A fitted model's guesses for known or invented materials (not calculations)

compound, space group, case, functional, remark, result
PdPr2SrO5, "P4/mbm, #127", "V_O×, O-rich regime", ML-r²SCAN, -, E_f 3.95 eV
β-Ga1.5Al0.5O3/β-Al0.25In0.25Ga1.5O3 interface (substrate: β-In0.25Ga1.75O3(−201)), -, -, an ML model of a dielectric-dependent hybrid + SOC, this method failed a lab check, electron barrier from the first layer into the second layer -0.17 eV
CuGe2Te3, "Immm, #71", (103) face, ML-r²SCAN+rVV10, -, workfunction 4.79 eV
Pb, "Fm-3m, #225", (111) face, ML-r²SCAN, -, workfunction 3.78 eV
Y5C3P, "C2/m, #12", (10-1) face, ML-r²SCAN, -, workfunction 3.14 eV
Nb2SbO7F, P63, -, ML-r²SCAN0, -, ε(0) 20.2
Sn2Ni2MgY, "P-3m1, #164", -, ML-r²SCAN, -, bulk modulus 93 GPa
RbNaTiO3, C2/c, -, ML-r²SCAN+U, without LO-TO splitting, highest optical phonon frequency at Γ 801 cm⁻¹
PrFrF4, "Pnma, #62", -, ML-r²SCAN+rVV10, -, ΔHf -3.89 eV/atom
Mg9Y2Sr, "R-3m, #166", -, ML-r²SCAN, -, predicted E_gap 0.00 eV
Zr4CuO8, "P3m1, #156", (0001) face, an ML model of the study of adsorption in HSE06+D4 (starting from r²SCAN+rVV10's structures), -, CO adsorption energy (HSE06+D4) -1.02 eV
orthorhombic CaTiO3(010)/tetragonal SnO2(100) junction, -, -, ML-r²SCAN+rVV10, this method failed a lab check, W_sep 1.47 J/m²